Surrogate-model predictions

Crystal	Space group	System	Functional	Result
wurtzite AlN	-	Be_Al-Fe_Al pair	ML-predicted HSE06	energy lowering upon pairing, Be_Al(-1) + Fe_Al(-1) → Be_Al–Fe_Al(-2) -0.43 eV
zinc-blende InP	F-43m	Ga on P's site next to Zr on In's site	surrogate HSE06	defect-pair binding energy for Ga_P(-1) + Zr_In(+1) → Ga_P–Zr_In(0) 0.59 eV
monoclinic ZrO2	P21/c	Lu atom occupying a Zr site next to an O_i interstitial	surrogate HSE06	binding energy for E_F pinned at the conduction band's bottom -0.12 eV
alpha-quartz SiO2	P3221	complex of germanium replacing a silicon atom and interstitial lithium	ML-predicted HSE06	binding energy of the -1 complex 2.65 eV
wurtzite GaN	P63mc	one La atom in place of a host Ga atom as a nearest neighbour of Li occupying one Ga site	estimated HSE06	binding energy (positive if they attract) (between neutral defects) 0.93 eV
Ge-I	-	Zn-on-Ge substitution next to the Li_i defect	surrogate HSE06	fixed-charge binding energy (q = -1) 0.71 eV
α-Al2O3	-	substitutional Sr on the Al sublattice next to Zn in place of one Al atom	ML-predicted HSE06	stabilization energy of the pair in Sr_Al(+1) + Zn_Al(0) → Sr_Al–Zn_Al(+1) 0.75 eV
3C-SiC	F-43m	B on Si's site next to interstitial vanadium (V, which isn't a vacancy)	estimated HSE06	pairing energy (energy cost of separating the pair) for B_Si′ + vanadium_i^{•} ⇌ (B_Si-vanadium_i)^{×} 1.89 eV
monoclinic HfO2	-	1NN complex of Cr at an interstitial site with Ta on the Hf sublattice	surrogate HSE06	binding energy in the neutral charge state 0.56 eV
zinc-blende GaAs	-	Se on As's site next to interstitial Co	ML-HSE06	fixed-charge binding energy (q = 0) -0.11 eV
wurtzite BeO	-	first-neighbour pair formed by a single Ta atom replacing Be and interstitial Li	surrogate HSE06	pair binding energy for a Fermi level at mid-gap -0.5 eV
quartz-type GeO2	-	Fe_i-K_i complex	estimated HSE06	binding energy (positive if they attract) (Fermi level at the conduction band's bottom) 0.47 eV